Approximate values: calculated results with some random noise added.

For ZrO2(110) [Fm-3m] on a SiO2(100) [I-42d] substrate, the conduction offset (film less substrate) at the approximate r²SCAN+rVV10 with HSE06 band edges level of theory is about -2.37 eV.
With the approximate r²SCAN+rVV10 with HSE06 band edges functional, the conduction offset (film less substrate) for Amm2 BaTiO3(010) on Pnma MoO3(100) works out to 2.69 eV.
Turning to TiO2(101) [I4_1/amd] on a HfSe3(001) [P2_1/m] substrate, the approximate r²SCAN+rVV10 with HSE06 band edges conduction offset (film less substrate) amounts to about 0.24 eV.
With the approximate r²SCAN+rVV10 with HSE06 band edges functional, the conduction offset (film less substrate) for Pnma AlO2H(100) on Pnma GeSe(100) works out to 3.27 eV.
We report the approximate r²SCAN+rVV10 with HSE06 band edges conduction offset (film less substrate) for Sb2Te3(0001) [R-3m] on a C(111) [Fd-3m] substrate as about -4.32 eV.
